- In4 Ni2 Rh3 V6 Zr10 (P4/mmm, #123): ML-r2SCAN G 57 GPa
- Ca1 Mn1 S3 Sr1 (I4/mmm, #139): ML-r2SCAN (remark: without LO-TO splitting) highest optical phonon frequency at Γ 337 cm-1
- Ba3 Cd1 O9 Sb2 (P63/mmc, #194), pair of Sb_Cd and Cd_Sb antisite defects, charge: 0: ML-r2SCAN defect formation energy E_form of a closely spaced antisite pair 1.8 eV
- rutile-type SnO2(100)–W(110) interface: ML-r2SCAN+rVV10 with HSE06 band edges n-type Schottky barrier -0.5 eV
- GeO2(0001) (quartz type)–CuPd(110) interface: ML-r2SCAN+rVV10 with HSE06 band edges n-type Schottky barrier 0.5 eV
- Au1 K1 Mg1 (C2221, #20): ML-r2SCAN formation energy -0.3 eV atom⁻¹
- Co1 La1 Ta1 (P4/nmm, #129), (104) surface: ML-r2SCAN surface energy σ 1.3 J m-2
- amorphous Si62Al31Ba7 oxynitride with 36% N: ML-r2SCAN+rVV10 (remark: a learned potential made the glass) density (d) 3.1 g cm⁻³
- In1 Ra1 Rh1 (P213, #198), (201) surface: ML-r2SCAN surface energy σ 0.7 J m-2
- I-42d CuAlTe2(001) on R-3m RbDyS2(10-14): ML-r2SCAN+rVV10 (remark: this method failed a lab check) W_sep 0.2 J m-2
- yttrium arsenide (F-43m, #216), As_i diffusion, path: the easiest: ML-r2SCAN+rVV10 on a learned potential's paths migration energy barrier 0.6 eV
- Ga0.8125Al0.1875N/In0.3125Al0.1875Ga0.5N heterostructure, coherently strained to (0001)-oriented GaN: ML-HSE06 with spin–orbit coupling (remark: this method failed a lab check) conduction-band offset (second layer minus the first layer) -0.8 eV